Machine-learning estimates, not calculations

We ran ML-r2SCAN+rVV10 on In(101) deposited on molybdenum disilicide-structured WSi₂(101) (remark: this method has passed no lab check, and failed one on pairs that react) and found that its W_sep is 1.71 J/m^2.
When Pm-3m BaMoO3(100) on I4/mcm Ni2B(101) is calculated with ML-r2SCAN+rVV10, the W_sep is 2.29 J/m^2.
We ran ML-r2SCAN+rVV10 on P63/mmc PdTe(10-10) on I4/mcm Ta2B(001) and found that its W_sep is 3.22 J/m^2.
When tetragonal InGaP₂(100) [zincblende (110)] deposited on rhombohedral AlF₃(112̄0) is calculated with ML-r2SCAN+rVV10, the W_sep is 0.45 J/m^2.